* barium gold oxide (BaAu<sub>2</sub>O<sub>4</sub>) (space group I4<sub>1</sub>/a): ML-DFT (r2SCAN) stabilisation energy of the electron polaron 96 meV
* tin vanadium sulfide (Sn<sub>3</sub>VS<sub>4</sub>) (space group P-43m): ML-DFT (r2SCAN) stabilisation energy of the electron polaron 26 meV
* Si<sub>2</sub>SeS<sub>3</sub> (space group P-3m1): ML-r²SCAN+rVV10 and r²SCAN stabilisation energy of the electron polaron 34 meV
* MgZnHgTe3 (space group P21): ML-r²SCAN+rVV10 and r²SCAN stabilisation energy of the electron polaron 8 meV
* ZrAl3Sn2As3O18 (space group P-1): ML-DFT (r2SCAN) stabilisation energy of the electron polaron 134 meV
* Ca4La6O12S (space group I-43m): ML-DFT (r2SCAN) stabilisation energy of the electron polaron 158 meV
* K2Y4Cu4Se9 (space group C2/m): ML-DFT (r2SCAN) stabilisation energy of the electron polaron 37 meV
* NaSrSbSe<sub>3</sub> (space group P2<sub>1</sub>/c): ML-r²SCAN+rVV10 and r²SCAN stabilisation energy of the electron polaron 32 meV
* Zr<sub>3</sub>SiSn<sub>8</sub>O<sub>16</sub> (space group P1): ML-DFT (r2SCAN) stabilisation energy of the electron polaron 117 meV
* CuCN<sub>2</sub> (space group R-3m): ML-DFT (r2SCAN) stabilisation energy of the electron polaron 64 meV
* barium tin sulfide (BaSn<sub>3</sub>S<sub>4</sub>) (space group Pm): ML-r²SCAN+rVV10 and r²SCAN stabilisation energy of the electron polaron 25 meV
* thallium tin sulfide (Tl<sub>2</sub>SnS<sub>3</sub>) (space group P2<sub>1</sub>/m): ML-r²SCAN+rVV10 and r²SCAN stabilisation energy of the electron polaron 34 meV